Machine-learning estimates, not calculations

At the ML-HSE06 level, a complex of substitutional P on the Mg sublattice and an extra, interstitial N atom in MgO (space group Fm-3m) (remark: shallow levels aren't counted) shows a transition level above valence band (+3/+2) of 1.25 eV.

At the estimated HSE06 level, a complex of a F_i interstitial and a Fe_i interstitial in 4H-SiC shows a reaction energy gain for F_i(+1) + Fe_i(+1) → F_i–Fe_i(+2) of 0.29 eV.